Surrogate-model predictions

Task: estimate the ML-predicted HSE06 result for the 1NN complex of interstitial Zr with the Cr_i defect in monoclinic ZrO2 in P21/c.
Answer: binding energy associated with Cr_i(0) + Zr_i(+2) → Cr_i–Zr_i(+2) 1 eV

Q: What does ML-HSE06 give for interstitial Be atoms [+2] in bulk 2H-WS2?
A: The migration barrier is 0.64 eV.